Machine-learning estimates, not calculations

estimated r²SCAN+rVV10 run on TiSi2 (001) [Fddd]/foordite SnNb2O6 (001) stack (remark: this method failed a lab check: work of separation) finished: ideal work of separation (W_sep) = 1.74 J/m²
estimated r²SCAN+rVV10 run on R3m InSe(0001) on P-3m1 CaMg2Bi2(0001) finished: ideal work of separation (W_sep) = 0.32 J/m²
estimated r²SCAN+rVV10 run on cubic CoSi (100)/tetragonal TiGa3 (001) stack finished: ideal work of separation (W_sep) = 3.21 J/m²
estimated r²SCAN+rVV10 run on R-3m TlBiS2(10-14) on P-3m1 Mg3Sb2(0001) finished: ideal work of separation (W_sep) = 1.03 J/m²
estimated r²SCAN+rVV10 run on tetragonal CdZnTe2 (112) [zincblende (110)]/skutterudite CoSb3 (110) stack finished: ideal work of separation (W_sep) = 0.83 J/m²
estimated r²SCAN+rVV10 run on TiO2 (100) (rutile type)/Al3Sc (111) interface (remark: this method failed a lab check: a work of adhesion's change between two substrates) finished: separation work = 1.19 J/m²
estimated r²SCAN+rVV10 run on α-Mg3Sb2 (0001)/rhombohedral Al2O3 (0001) stack finished: ideal work of separation (W_sep) = 2.15 J/m²
estimated r²SCAN+rVV10 run on orthorhombic BaAg2 (011)/fcc Al (110) stack finished: ideal work of separation (W_sep) = 1.26 J/m²
estimated r²SCAN+rVV10 run on tetragonal Mo5Ge3 (100)/fcc Pb (100) stack finished: ideal work of separation (W_sep) = 1.62 J/m²
estimated r²SCAN+rVV10 run on L21 Co2FeAl (110)/cubic ScSb (100) stack finished: ideal work of separation (W_sep) = 2.15 J/m²
estimated r²SCAN+rVV10 run on olivine-type BeAl2O4 (100)/cubic GaN (110) stack finished: ideal work of separation (W_sep) = 3.2 J/m²
estimated r²SCAN+rVV10 run on cubic Mo3Ga (110)/tetragonal Pt3Ge (112) stack finished: ideal work of separation (W_sep) = 4.8 J/m²